# A fitted model's guesses for known or invented materials (not calculations)

| Crystal | Symmetry | Theory | Remark | Result |
|---|---|---|---|---|
| Cu2Rh2O5 | Pna2_1 | ML-r2SCAN+U | without LO-TO splitting | highest zone-center phonon 651 cm⁻¹ |
| Na2MgSnSi4O12 | C2 | ML-HSE | - | predicted band gap 6.1 eV |